Output of a DFT surrogate for known or invented materials (not first-principles results).

We ran ML-r²SCAN+rVV10 on P4/mbm V3B2(201) on P21/m Ta2Se3(10-1) and found that its shortest distance across is 2.23 Å. We ran ML-r²SCAN+rVV10 on I-42d CuBS2(101) on Pnma Ca2Ge(001) and found that its shortest distance across is 2.33 Å. When Zr3AlN(010) with a HfN(100) overlayer is calculated with ML-r²SCAN+rVV10, the shortest distance across is 2.32 Å. When Ge(111) with a MgF2(110) overlayer is calculated with ML-r²SCAN+rVV10, the shortest distance across is 2.13 Å. We ran ML-r²SCAN+rVV10 on Ca(111) with a Co2Si(001) overlayer, lattice match 2 and found that its shortest distance across is 2.63 Å. We ran ML-r²SCAN+rVV10 on P63/mmc Co(0001) on P63/mmc VP(10-10) and found that its shortest distance across is 2.18 Å. When Al2TiO5(010) with an YB6(110) overlayer is calculated with ML-r²SCAN+rVV10, the shortest distance across is 1.52 Å. When hexagonal BN(0001) with a Ca3GeO(110) overlayer is calculated with ML-r²SCAN+rVV10, the shortest distance across is 2.82 Å.